Learned estimates of DFT results for real and hypothetical materials (not simulated directly).

compound  functional  remark  result
β-Al0.5In0.5GaO3/β-Ga2O3 grown on β-Al0.5Ga1.5O3(010)  an ML model of a dielectric-dependent hybrid + spin-orbit coupling  this method failed a lab check  VBO (β-Al0.5In0.5GaO3 relative to β-Ga2O3) 0.27 eV
melt-quenched amorphous La0.33Si0.28Al0.24Mg0.15O1.565  ML-r²SCAN+rVV10  a learned potential made the glass  per-atom formation energy -3.34 eV/atom